Estimated by a model fitted to DFT

## α-Al2O3 (R-3c), N_O substitutional defect in the first coordination shell of Te occupying one O site
ML-predicted HSE06 results
remark: shallow levels aren't counted
transition level for +2/+1 relative to the VBM: 1.88 eV

## B3 AlAs, V_Al defect paired with interstitial O at nearest-neighbour distance
ML-predicted HSE06 results
remark: shallow levels aren't counted
0/-1 thermodynamic level (from VBM): 0.71 eV

## In0.5Ga0.5As, with In and Ga in alternate (001) planes (the real alloy is mostly random), chlorine interstitial paired with a Ni_i interstitial
ML-estimated HSE06 results
remark: shallow levels aren't counted
thermodynamic charge transition level (0/-1) from the valence band: 0.46 eV

## sphalerite (ZnS), N_S-V_Zn complex
ML-predicted HSE06 results
remark: shallow levels aren't counted
ε(-1/-2) above the valence band maximum: 1.53 eV

## diamond cubic Si (Fd-3m), V_Si vacancy next to a Cu interstitial
ML-HSE06 results
remark: shallow levels aren't counted
transition level for +1/0 relative to the VBM: 0.23 eV

## monoclinic HfO2, empty O lattice site paired with N on the O sublattice at nearest-neighbour distance
ML-estimated HSE06 results
remark: shallow levels aren't counted
E(+4/+1) − E_VBM: 1.31 eV

## fluorite CaF2, Ti substituting for Ca beside a Si_F substitution
ML-HSE06 results
remark: shallow levels aren't counted
+7/+5 ionization level above the VBM: 3.04 eV

## h-BN (P63/mmc), substitutional Zn on the B site in the first coordination shell of a single Na atom replacing B
ML-predicted HSE06 results
remark: shallow levels aren't counted
ε(+1/0) referenced to the valence band edge: 0.73 eV

## wurtzite BeO (P63mc), La on Be's site next to Li on Be's site
estimated HSE06 results
remark: shallow levels aren't counted
+2/+1 ionization level above the VBM: 0.04 eV

## zinc-blende GaAs, Sb substituting for Ga directly beside Hf occupying one Ga site
ML-HSE06 results
remark: shallow levels aren't counted
ε(+2/+1) − E_V: 1.19 eV

## 3C-SiC, Ge at a site normally held by Si and a single Al atom replacing Si on neighbouring sites
estimated HSE06 results
remark: shallow levels aren't counted
energy of the 0/-1 transition above the valence band top: 0.26 eV

## HfSiO4 (I41/amd), complex of Ta substituting for Hf and interstitial H at nearest-neighbour separation
estimated HSE06 results
remark: shallow levels aren't counted
transition level above valence band (+2/0): 3.94 eV